Task: estimate the ML-r2SCAN with HSE06 band edges result for interstitial N in Zn4P6N12O (I-43m) (remark: further charges may be stable).
Answer: transition level above valence band (0/-1) 2.89 eV

Task: estimate the ML-r2SCAN meta-GGA result for rhombohedral NiYGe2 (R-3m).
Answer: energy of formation -0.71 eV/atom

Task: estimate the ML-r2SCAN meta-GGA result for Mn solute in Co at 550 K.
Answer: free energy of segregation to grain boundaries -0.25 eV

Q: What does ML-r2SCAN+rVV10 with HSE06 band edges give for W (110) in contact with LaGaO3 (120)?
A: The electron barrier is 1.99 eV.

Task: estimate the ML-r2SCAN meta-GGA result for TaMoN on AlSb(001).
Answer: interface energy 0.31 J/m²

Q: What does ML-r2SCAN meta-GGA give for a neutral nitrogen vacancy in tetragonal Si16BC14N (P-42m) (N-rich limit)?
A: The defect formation energy is 4.09 eV.

Q: What does an ML model of a dielectric-dependent hybrid + spin-orbit coupling give for the Ba0.5Ca0.5Sn0.5Ti0.5O3–YInO3 heterointerface, pseudomorphic on SrSn0.5Ti0.5O3(001) (remark: this method failed a lab check)?
A: The hole barrier from the first layer into the second is -0.57 eV.

Q: What does ML-r2SCAN meta-GGA give for NiAu2PbSb2 (P63/mmc)?
A: The energy of formation is -0.08 eV/atom.